GaMoC [P4/nmm], (110) surface; ML-r²SCAN; work function Φ: 4.1 eV